Estimates for ideal, clean interfaces

formula; method; remark; result
Pd5B2 (100) [C2/c] covered by RuB2 (001) [Pmmn]; surrogate r²SCAN+rVV10; -; work of interfacial separation 3.6 J/m^2
Fm-3m Tl2PtCl6(111) on P63/mmc MoSe2(0001); surrogate r²SCAN+rVV10; -; work of interfacial separation 0.3 J/m^2
W5Si3 (101) [I4/mcm] covered by NdPt2 (111) [Fd-3m]; surrogate r²SCAN+rVV10; -; work of interfacial separation 3.9 J/m^2
HgCdO2 (100) [C2/m] covered by Cr3C (001) [Pnma]; surrogate r²SCAN+rVV10; this method failed a lab check: work of separation; work of interfacial separation 3.5 J/m^2
Pt-ended PtCoO2 (0001)–CoAl (110) interface; surrogate r²SCAN+rVV10; this method has passed no lab check, and failed one on pairs that react; work of separation (WoS) 5.7 J/m^2
InAs (110) [F-43m] covered by Hf3Si2 (110) [P4/mbm]; surrogate r²SCAN+rVV10; this method failed a lab check: work of separation; work of interfacial separation 2.6 J/m^2
ScCl3 (0001) [R-3] covered by Hf3Al3C5 (0001) [P6_3/mmc]; surrogate r²SCAN+rVV10; this method failed a lab check: work of separation; work of interfacial separation 0.7 J/m^2
Fm-3m Co2MnGa(100) on I4/mmm VNi3(101); surrogate r²SCAN+rVV10; -; work of interfacial separation 5.4 J/m^2